Estimated by a model fitted to DFT

| Crystal | Symmetry | System | Functional | Diffusion barrier [eV] |
|---|---|---|---|---|
| HfO2 | P21/c | interstitially diffusing Ru, q = +3, monoclinic | ML-r2SCAN | 3.43 |